orthorhombic Ca3La2 [Cmce, No. 64] was studied in ML-r²SCAN, where its formation energy equals 0.05 eV per atom.